Machine-learning estimates, not calculations

When P63/mcm Zr5Al3C(0001) on I222 Ag2BaSnS4(100) is calculated with ML-r2SCAN+rVV10 (remark: this method failed a lab check: work of separation), the interface separation energy is 2.46 J/m2.